# Values estimated by a neural network for real and hypothetical materials

When substitutional Sn on the Ga site in monoclinic Ag₂Ga₂Se₃S (C2) is calculated with ML-DD-RSH-CAM (remark: further charges may be stable), the transition level ε(+/0) measured from the VBM is 1.9 eV.
We ran ML-r2SCAN+rVV10 on trigonal Ti₂O(011̄1) on top of hexagonal TaB₂(101̄1) (remark: this method failed a lab check) and found that its work of separation is 3.5 J/m2.
When monoclinic Ba₃Ni₆RuB₂ (Cm) is calculated with ML-r2SCAN, the formation energy from the elements is -0.1 eV/atom.
When a dilute Al solute in Bi (R-3m) is calculated with ML-r2SCAN+rVV10, the heat of solution ΔH_sol from the pure element is 0.8 eV.
When glassy AlSiON (23.1 at.% Al, 18.9 at.% Si, 29.6 at.% O and 28.5 at.% N) is calculated with ML-r2SCAN (remark: a learned potential made the glass), the static k value is 8.
We ran ML-r2SCAN on monoclinic Tl₂Al₃Ga₃Te₁₄(211̄) (P2₁/m) and found that its surface energy γ is 0.2 J/m2.
We ran ML-r2SCAN+rVV10 with HSE06 band edges on tetragonal Ba₃TiS₅(001) with a tetragonal La₂Pd₂O₅(110) overlayer and found that its band offset VBM(film) − VBM(substrate) is -1.0 eV.
We ran ML-r2SCAN+U on MgTiV(NbO4)3 (Cc) and found that its shear modulus μ is 74 GPa.
When glassy AlYLaON (36.4 at.% Al, 5.5 at.% Y, 3.6 at.% La, 27.3 at.% O and 27.3 at.% N) is calculated with ML-r2SCAN+rVV10 (remark: a learned potential made the glass), the E is 161 GPa.
When hexagonal Ti₃Al(101̄0) on top of cubic PbS(100) is calculated with ML-r2SCAN+rVV10 (remark: this method failed a lab check), the work of separation is 2.5 J/m2.
When rhombohedral HfTiO₄ (R3m) is calculated with ML-r2SCAN+U, the hole mass is 2.5 m_e.
We ran ML-r2SCAN on glassy SiYON (25.7 at.% Si, 10.5 at.% Y, 56.7 at.% O and 7 at.% N) (remark: a learned potential made the glass) and found that its predicted band gap Eg including band-tail states is 4.0 eV.
We ran ML-r2SCAN+rVV10 on triclinic C₂₂H₁₂Hf₂Te₂S (P1̄) and found that its conduction-band effective mass is 3 m_e.
When the InGaAs₂/amorphous Lu₂O₃ interface is calculated with ML-r2SCAN with hybrid band edges (remark: a learned potential made the glass; this method failed a lab check), the band offset CBM(insulator) − CBM(semiconductor) is 2.5 eV.
We ran ML-r2SCAN+rVV10 with HSE06 band edges on Fm-3m NbN(100) on Pm-3m CsHgF3(100) (remark: this method failed a lab check) and found that its n-type barrier height is -0.1 eV.
We ran ML-r2SCAN on rhombohedral LiNbO₃ (R3c) and found that its average LTC at 300 K excluding isotope scattering, from r2SCAN Boltzmann transport calculations is 5 W/(m·K).
When Zr2RhIr (Cmcm) is calculated with ML-r2SCAN, the shear modulus μ is 57 GPa.
When AlN(101̄0) covered by Y is calculated with ML-r2SCAN with HSE06 band edges (remark: this method failed a lab check), the n-type barrier height is 2.3 eV.
When the neutral Sb vacancy in hexagonal Hf₅GeSb₃ (P6₃/mcm) (Sb-rich growth conditions) is calculated with ML-r2SCAN, the defect formation energy is 2.8 eV.
When monoclinic Cu₂GeS₃(010) on top of cubic Na₂O(111), lattice match 2 is calculated with ML-r2SCAN+rVV10 (remark: this method failed a lab check), the work of separation is 0.4 J/m2.
When R-3m CuFeO2(01-12) on Fm-3m Al(110), fit 3 is calculated with ML-r2SCAN+rVV10 (remark: this method failed a lab check), the work of separation is 1.8 J/m2.
We ran ML-r2SCAN on Cs2Ni2Cu4As5 (I4/mmm) and found that its shear modulus μ is 24 GPa.
We ran ML-r2SCAN on triclinic La₇Nb₃W₄O₃₀ (P1̄) and found that its predicted Eg is 3.6 eV.
We ran ML-r2SCAN+rVV10 on monoclinic Cs₁₈Co₇I₇Br₂₆ (C2) and found that its predicted Eg is 1.5 eV.